Estimates for ideal, clean interfaces

D03 Fe$_{3}$Si (110)/cubic SrS (100) by ML-estimated r2SCAN+rVV10 (remark: this method failed a lab check: work of separation) => work of separation 0.94 J/m²
Sr (111) on top of N-terminated Ti$_{3}$AlN (111) by ML-estimated r2SCAN+rVV10 (remark: this method has passed no lab check, and failed one on pairs that react) => work of separation 1.83 J/m²
orthorhombic ZrSi (111)/tetragonal ZrS (001) by ML-estimated r2SCAN+rVV10 => work of separation 1.08 J/m²
tetragonal WB (001)/cubic SrMg (100) by ML-estimated r2SCAN+rVV10 => work of separation 2.1 J/m²
rock-salt ThGe (100)/cubic SnF$_{3}$ (100) by ML-estimated r2SCAN+rVV10 (remark: this method failed a lab check: work of separation) => work of separation 1.72 J/m²
cubic AlAs (110)/trigonal Si$_{3}$N$_{4}$ (10-10) by ML-estimated r2SCAN+rVV10 => work of separation 1.88 J/m²
monoclinic Nb$_{6}$C$_{5}$ (11-1)/hexagonal Dy (10-10) by ML-estimated r2SCAN+rVV10 => work of separation 3.37 J/m²
hexagonal WN (0001)/3C-Ag (100) by ML-estimated r2SCAN+rVV10 => work of separation 3.33 J/m²
I4/mmm TiAl3(101) on P63/mmc Mg(0001) by ML-estimated r2SCAN+rVV10 => work of separation 1.96 J/m²
oP$_{10}$-CrB$_{4}$ (101)/cubic CsPbF$_{3}$ (100) by ML-estimated r2SCAN+rVV10 (remark: this method failed a lab check: work of separation) => work of separation 0.63 J/m²
orthorhombic Pd$_{3}$B (001)/orthorhombic YFeO$_{3}$ (100) by ML-estimated r2SCAN+rVV10 (remark: this method failed a lab check: work of separation) => work of separation 2.21 J/m²
monoclinic TiO (20-1)/β-ThCl$_{4}$ (001) by ML-estimated r2SCAN+rVV10 (remark: this method failed a lab check: work of separation) => work of separation 0.8 J/m²
P213 CoSi(110) on Ama2 Sr2SnS4(100) by ML-estimated r2SCAN+rVV10 (remark: this method failed a lab check: work of separation) => work of separation 0.75 J/m²
orthorhombic PtGe (001)/hexagonal Dy (10-10) by ML-estimated r2SCAN+rVV10 => work of separation 3.66 J/m²
rhombohedral B$_{13}$C$_{2}$ (01-12)/hexagonal Co (0001) by ML-estimated r2SCAN+rVV10 => work of separation 4.19 J/m²
P-3m1 Ag2F(01-11) on I-42d CdSnAs2(100) by ML-estimated r2SCAN+rVV10 (remark: this method failed a lab check: work of separation) => work of separation 0.91 J/m²
cubic LuS (100)/hexagonal Li$_{3}$As (0001) by ML-estimated r2SCAN+rVV10 (remark: this method failed a lab check: work of separation) => work of separation 0.76 J/m²
orthorhombic Ni$_{3}$B (010)/orthorhombic CrB (111) by ML-estimated r2SCAN+rVV10 => work of separation 5.1 J/m²
rhombohedral NaInS$_{2}$ (10-11)/4H-CdBr$_{2}$ (0001) by ML-estimated r2SCAN+rVV10 => work of separation 0.21 J/m²
tetragonal Sr$_{2}$ZnN$_{2}$ (001)/cubic BaZrO$_{3}$ (100) by ML-estimated r2SCAN+rVV10 => work of separation 1.12 J/m²
D03-ordered Fe$_{3}$Al (110)/orthorhombic ScAlN$_{2}$ (110) [wurtzite (10-10)] by ML-estimated r2SCAN+rVV10 (remark: this method failed a lab check: work of separation) => work of separation 2.3 J/m²
Pm-3m SrMg(100) on R-3m NaInSe2(01-12) by ML-estimated r2SCAN+rVV10 (remark: this method failed a lab check: work of separation) => work of separation 2.14 J/m²
Pt (001) on top of PtSi (111) by ML-estimated r2SCAN+rVV10 (remark: this method has passed no lab check, and failed one on pairs that react) => work of separation 3.89 J/m²
rhombohedral LaAlO$_{3}$ (11-20)/cubic Y$_{2}$O$_{3}$ (110) by ML-estimated r2SCAN+rVV10 => work of separation 1.8 J/m²
α-Ge$_{3}$N$_{4}$ (10-10)/orthorhombic perovskite BaTiO$_{3}$ (010) by ML-estimated r2SCAN+rVV10 => work of separation 1.91 J/m²
cubic Fe (110)/pyrite-type PdAs$_{2}$ (100) by ML-estimated r2SCAN+rVV10 => work of separation 2.79 J/m²
Pm-3m MgAu(100) on Fm-3m NdS(100) by ML-estimated r2SCAN+rVV10 => work of separation 1.29 J/m²
P63/mmc CaIn2P2(0001) on C2/m As2Te3(001) by ML-estimated r2SCAN+rVV10 => work of separation 0.99 J/m²
1:2 ordered perovskite Ba$_{3}$MgNb$_{2}$O$_{9}$ (01-11)/hexagonal MoSe$_{2}$ (0001) by ML-estimated r2SCAN+rVV10 => work of separation 0.5 J/m²
RuAl(110) on NaTaO3(120) (orthorhombic perovskite structure) by ML-estimated r2SCAN+rVV10 (remark: this method failed a lab check: a work of adhesion's change between two substrates) => work of separation 1.15 J/m²
orthorhombic HfSi$_{2}$ (021)/face-centered cubic Au (100) by ML-estimated r2SCAN+rVV10 => work of separation 2.61 J/m²
antifluorite Na$_{2}$O (111)/cubic BP (111)B by ML-estimated r2SCAN+rVV10 => work of separation 1.44 J/m²